| Formula | Space group | Case | Functional | Remark | Result |
|---|---|---|---|---|---|
| BaCa3Fe | Pmma | - | ML-DFT-r2SCAN | - | resistivity–mean free path product along the best axis 40.9 ×10⁻¹⁶ Ω m² |
| Li5AlSi2O8 | C2 | - | ML-r2SCAN shifted to the HSE06 gap | - | linear absorption coefficient (direct transitions, 589 nm) 0.0 per μm |
| BaInNSe | R3m | - | ML-DFT-r2SCAN | - | Eg (r2SCAN, no SOC) 1.32 eV |
| BaV(PO4)2 (11-1) surface | C2/m | - | ML-r2SCAN+U | - | estimated band gap energy at the crystal face 1.26 eV |
| VTi2O4 | Imma | - | ML-r2SCAN+U shifted to the HSE06 gap | - | real part of the complex refractive index at 589 nm 3.10 |
| Ti2VO5 | C2/c | (132) surface, from the bulk band edges | ML-DFT-HSE06 | - | EA 3.69 eV |
| MgMnScO4 | P4122 | - | ML-r2SCAN+U | - | estimated ∂Eg/∂(ln V) 0.56 eV |
| In4Fe2O9 | P-3c1 | for T = 300 K | ML-r2SCAN+U | - | ω at 90% κph accumulation 134 cm-1 |
| Ni6Ru5Ga | Immm | - | ML-DFT-r2SCAN | - | elastic tensor component C13 178 GPa |
| La3Ge3Br2 | C2/m | - | ML-r2SCAN+rVV10 | - | resistivity–mean free path product along the best axis 37.7 ×10⁻¹⁶ Ω m² |
| Hf4Ga4PdAu3 | P-62c | - | ML-DFT-r2SCAN | - | R at λ = 550 nm 53.9 % |
| Sc3RhIr2 | P4/mmm | - | ML-DFT-r2SCAN | - | elastic tensor component C44 78.4 GPa |
| MgHgS2 | Cm | - | ML-DFT-r2SCAN | - | estimated minimum direct band gap 1.52 eV |
| Sr6MgSnGe4As10 | P21/c | - | ML-r2SCAN+rVV10 | - | maximum longitudinal phonon frequency at the Gamma point 295 cm-1 |
| NaCa3Cr24Sb4 | R3m | - | ML-DFT-r2SCAN | - | magnitude of the spin polarisation P at the Fermi energy 2.6 % |
| GaW3Te6 | Imm2 | - | ML-DFT-r2SCAN | - | c-axis hole mass mh,c 2.81 m₀ |
| CsMo2Hf4N3 | P-3 | - | ML-r2SCAN+rVV10 | - | cohesive energy 6.41 eV/atom |
| Cs2KSbCl6 | Fm-3m | - | ML-r2SCAN+rVV10 | - | mean atomic volume 34.4 Å3/atom |
| La15Sc5SiGe3Rh16 | Aea2 | - | ML-DFT-r2SCAN | - | ε′(633 nm) 2.5 |
| NaC6 | P6/mmm | - | ML-DFT-r2SCAN | - | interband contribution to ε2 at 5 eV 1.82 |
| CaPdZn4 | F-43m | - | ML-DFT-r2SCAN | - | negative of the ratio of the real to the imaginary part of the permittivity at 633 nm 0.25 |
| CoFe2S4 | Fd-3m | - | ML-DFT-r2SCAN | - | log-log slope of magnetic moment versus volume 0.93 |
| Cs2CdIBr3 | I4mm | - | ML-DFT-HSE06 | - | estimated minimum direct band gap 3.45 eV |
| Pt(001) deposited on LiYF4(112) | - | - | ML-r2SCAN+rVV10 | this method failed a lab check | work of adhesion (limited to the metal's work of cohesion) 0.53 J/m² |